Machine-learning estimates, not calculations

According to estimated r2SCAN+rVV10, Im-3m Cs(110) on Fm-3m CeO2(110) (remark: this method failed a lab check: work of separation) has a work of separation (WoS) of 0.9 J m-2. According to estimated r2SCAN+rVV10, Pm-3m TmTl(111) on R3m MoS2(0001) (remark: this method failed a lab check: work of separation) has a work of separation (WoS) of 1.5 J m-2. At the estimated r2SCAN+rVV10 level, rhombohedral Ni3C(11-23) covered by cubic YZn(100) shows a work of separation (WoS) of 4.1 J m-2. According to estimated r2SCAN+rVV10, rhombohedral B6As(10-11) covered by cubic RbCaF3(110) has a work of separation (WoS) of 1.3 J m-2. At the estimated r2SCAN+rVV10 level, Pm-3m MgAu(100) on Fd-3m LaRh2(111) shows a work of separation (WoS) of 2.4 J m-2. At the estimated r2SCAN+rVV10 level, Fd-3m LaPt2(111) on P3121 GaPO4(0001) (remark: this method failed a lab check: work of separation) shows a work of separation (WoS) of 3.5 J m-2. According to estimated r2SCAN+rVV10, orthorhombic GeAsSe(001) covered by cubic MgTe2(100) has a work of separation (WoS) of 0.2 J m-2. According to estimated r2SCAN+rVV10, trigonal GaPO4(0001) covered by cubic InSb(111)A has a work of separation (WoS) of 1.5 J m-2. According to estimated r2SCAN+rVV10, rhombohedral MoB2(01-12) covered by orthorhombic PtGe2(010) has a work of separation (WoS) of 2.5 J m-2. At the estimated r2SCAN+rVV10 level, cubic Co2MnGe(111) covered by cubic Ac(111) shows a work of separation (WoS) of 3.6 J m-2. According to estimated r2SCAN+rVV10, cubic LaCd(100) covered by hexagonal Ru7B3(0001) has a work of separation (WoS) of 4 J m-2. According to estimated r2SCAN+rVV10, cubic CuS2(100) covered by monoclinic HfTe3(001) has a work of separation (WoS) of 0.3 J m-2. At the estimated r2SCAN+rVV10 level, orthorhombic PdSe2(001) covered by cubic Co2MnGe(100) (remark: this method failed a lab check: work of separation) shows a work of separation (WoS) of 2.2 J m-2. According to estimated r2SCAN+rVV10, trigonal SiO2(01-11) covered by orthorhombic BaPd(010) (remark: this method failed a lab check: work of separation) has a work of separation (WoS) of 1.9 J m-2. According to estimated r2SCAN+rVV10, rhombohedral LaAlO3(01-12) covered by cubic Co2FeAl(100) (remark: this method failed a lab check: work of separation) has a work of separation (WoS) of 1.3 J m-2. According to estimated r2SCAN+rVV10, cubic ScAl3(100) covered by orthorhombic RuB2(001) has a work of separation (WoS) of 4.1 J m-2. According to estimated r2SCAN+rVV10, tetragonal Ba2TiSi2O8(100) covered by rhombohedral Sb(0001) (remark: this method failed a lab check: work of separation) has a work of separation (WoS) of 0.3 J m-2. At the estimated r2SCAN+rVV10 level, rhombohedral KPrS2(0001) covered by tetragonal MoO2(100) (remark: this method failed a lab check: work of separation) shows a work of separation (WoS) of 0.4 J m-2. According to estimated r2SCAN+rVV10, cubic ZnAl2O4(110) covered by cubic NiMnSb(110) (remark: this method failed a lab check: work of separation) has a work of separation (WoS) of 1.8 J m-2. At the estimated r2SCAN+rVV10 level, orthorhombic GaO2H(100) covered by cubic TaC(100) (remark: this method failed a lab check: work of separation) shows a work of separation (WoS) of 0.6 J m-2. At the estimated r2SCAN+rVV10 level, orthorhombic FeAl6(001) covered by cubic Pt(100) shows a work of separation (WoS) of 5.7 J m-2. At the estimated r2SCAN+rVV10 level, the Mg(0001)/Sn-ended SrSnO3(010) interface (remark: this method failed a lab check: a work of adhesion's change between two substrates) shows an interfacial cleavage energy of 2.5 J m-2. According to estimated r2SCAN+rVV10, cubic CsCl(110) covered by orthorhombic BeSiN2(010) has a work of separation (WoS) of 0.5 J m-2. At the estimated r2SCAN+rVV10 level, cubic BeSe(110) covered by rhombohedral RbLuO2(10-14) shows a work of separation (WoS) of 0.4 J m-2. According to estimated r2SCAN+rVV10, Pnma SrCO3(001) on P63/mmc WSe2(0001) has a work of separation (WoS) of 0.3 J m-2. According to estimated r2SCAN+rVV10, cubic Ca3BiN(100) covered by tetragonal GdVO4(110) has a work of separation (WoS) of 1.1 J m-2. At the estimated r2SCAN+rVV10 level, Fm-3m TaN(100) on Cmcm CaSO4(010) (remark: this method failed a lab check: work of separation) shows a work of separation (WoS) of 0.9 J m-2. At the estimated r2SCAN+rVV10 level, monoclinic SrAl4O7(110) covered by cubic FeNi3(100) (remark: this method failed a lab check: work of separation) shows a work of separation (WoS) of 1.6 J m-2. According to estimated r2SCAN+rVV10, rhombohedral KDyS2(10-14) covered by orthorhombic LaYO3(001) has a work of separation (WoS) of 1 J m-2. At the estimated r2SCAN+rVV10 level, tetragonal Ba2ZnN2(001) covered by tetragonal CdSnAs2(100) shows a work of separation (WoS) of 0.9 J m-2. According to estimated r2SCAN+rVV10, cubic VFeSb(110) covered by cubic TiN(100) (remark: this method failed a lab check: work of separation) has a work of separation (WoS) of 1.8 J m-2. At the estimated r2SCAN+rVV10 level, tetragonal NbRu(110) covered by cubic ZrRh3(111) shows a work of separation (WoS) of 5 J m-2.